Estimates, from a fitted model

Columns: ML-estimated lattice constant c [ångströms]; ML-estimated mean atomic volume [Å³/atom]; ML-estimated thermal conductivity [W/(m K)]
Zr0.68F0.32 (P6/mmm) is 5.35, 17.5, 16
Ti0.49Nb0.51S2 (P-3m1) is 8.32, 19.2, 4.0
Rb3Mo2O6F3 (P63/mmc) is 11.93, 17.4, 1.2
Pr2Mn2Se2S3 (I4/mmm) is 14.86, 23, 1.4
Ti0.005Ge0.995S (R3m) is 12.83, 21, 1.9
LaBi0.98Fe0.02Se2O (P4/nmm) is 13.88, 24, 1.3
LaCuZn (P-62m) is 3.736, 22, 12
GdTiSb (P4/nmm) is 9.75, 24, 8
GdMg2Ni9 (P63/mmc) is 15.87, 13.4, 20
CeCdAgAs2 (P-3m1) is 7.50, 23, 1.4
ZrCuCl6 (P-31c) is 13.77, 25, 1.2
Te0.8Mo1.2GeO8 (P31m) is 7.39, 13.2, 3.4
C14 Laves phase ErOs2 is 9.08, 17.5, 11